cubic F$_{10}$KY$_3$, Zn-for-Y substitution (Zn$_\text{Y}$) by ML-r2SCAN with HSE06 band edges (remark: further charges may be stable) => charge-state transition level (0/-) referenced to the VBM 3.08 eV
Er2BeCd6Se8S2 (P-1), Fe on Be's site by ML-HSE06 (remark: further charges may be stable; 4f levels left out) => charge-state transition level (0/-) referenced to the VBM 2.20 eV
RbBS4 (P4/nbm), S vacancy by ML-r2SCAN+rVV10 with HSE06 band edges (remark: further charges may be stable) => charge-state transition level (0/-) referenced to the VBM 2.28 eV
MgO (P63mc), Li on Mg's site by ML-r2SCAN with HSE06 band edges (remark: further charges may be stable) => charge-state transition level (0/-) referenced to the VBM 1.75 eV